# Surrogate-model predictions (not simulated directly)

ML-r2SCAN+U and HSE06 run on rhombohedral BaTiMn2SiO9 (#160) finished: maximum e31,f = 0.5 C/m²
ML-r2SCAN run on orthorhombic Ba(FO3)2 (#43) finished: maximum e31,f = 0.17 C/m²